Neither calculated nor measured, every value below is a machine-learned model's estimate of what the named method would find. Some random noise has been added.

Within the surrogate r2SCAN approximation, the relaxed adhesion energy (work per area to split the interface, minimized over which surface keeps the impurity) for the Sb(0001)-on-Ta-ended Ta2N(0001) interface carrying carbon at 2/3 monolayer coverage (remark: not checked against measurements) takes the value about 1.4 J m-2.
Property: impurity-modified work of separation; system: the Au(111)/Ti-ended TiB2(0001) boundary decorated with fluorine at 3/4 monolayer coverage (remark: not checked against measurements); surrogate r2SCAN value: 0.7 J m-2.
Evaluating the work of separation (relaxed separated slabs minus the joined interface, per unit area, with the impurity on its preferred side) for Al(111) deposited over 0.90 ML of boron on AlF3(01-12) (remark: not checked against measurements) with surrogate r2SCAN gives 0.7 J m-2.
The entry for Pb(001) bonded to WSi2(110) with 5.0e14 chlorine atoms per square centimetre in between (remark: this method has passed no lab check, and failed one on pairs that react) records the surrogate r²SCAN+rVV10 relaxed separation work (lower of the values for leaving the impurity on the film or on the substrate) as 0.7 J m-2.
The short answer is that the surrogate r2SCAN interfacial work of separation for Al(111)/MgB-ended MgB2(10-14) with a sheet density of 7.8e14 fluorine atoms per cm² between film and substrate (remark: not checked against measurements) is 0.46 J m-2.
The surrogate r²SCAN+rVV10 relaxed adhesion energy (work per area to split the interface, minimized over which surface keeps the impurity) for the Sn(100)/HfSi(210) boundary decorated with an amount of carbon equivalent to 1.08 ML (remark: this method has passed no lab check, and failed one on pairs that react) is about 0.73 J m-2.
Note on a film of In(101) on NiSi2(110) with oxygen at an areal density of 8.8 nm^-2 at the interface (remark: this method has passed no lab check, and failed one on pairs that react): interfacial work of separation (both surfaces relaxed, impurity retained by the one that binds it more strongly) with surrogate r²SCAN+rVV10 is 0.7 J m-2.
Estimated relaxed separation work for the Ru(0001)/rutile-type TiO2(110) interface after the addition of aluminum at a coverage of 0.17 ML (remark: not checked against measurements) (surrogate r2SCAN): about 0.97 J m-2.
[surrogate r²SCAN+rVV10] The work of separation (relaxed separated slabs minus the joined interface, per unit area, with the impurity on its preferred side) for the Au(111)/WB(112) interface with fluorine at 4.3 atoms per nm² (remark: this method has passed no lab check, and failed one on pairs that react) is 1.3 J m-2.
Note on Cu(111) bonded to β-gallia-type Ga2O3(010) with a sheet density of 1.1e15 oxygen atoms per cm² in between (remark: this method failed a lab check: a work of adhesion's change between two substrates): relaxed work of separation (cost per unit area of detaching the film, with the impurity on the more favourable face) with surrogate r²SCAN+rVV10 is 1.4 J m-2.
For reference, the surrogate r²SCAN+rVV10 impurity-modified work of separation for the Ba(110)/B-ended VB2(0001) junction incorporating 13.0 fluorine atoms per square nanometre (remark: this method has passed no lab check, and failed one on pairs that react) is 2.99 J m-2.
Surrogate r²SCAN+rVV10 relaxed separation energy per unit area for the Na(110)/C54-type TiSi2(001) boundary decorated with nitrogen at an areal density of 10.2 nm^-2 (remark: this method has passed no lab check, and failed one on pairs that react): 1.03 J m-2.
Using surrogate r2SCAN, we find that the relaxed interfacial work of separation for Nb(110)/polar orthorhombic hafnia-type HfO2(210) with boron at an areal density of 6.1 nm^-2 between film and substrate (remark: not checked against measurements) is 1.65 J m-2.
